Estimates, from a fitted model

compound | ML-estimated bulk modulus K [GPa]
BaNb2As2O11, 54
LaPt3Sn, 132
Ni4Sb10.7Sn1.3, 87
B0.67C0.07N0.93, 58
Er2WO6 (Pca21), 162
Ca5Si3O12, 99
La5V5O17, 151
Hf(FeO2)2, 147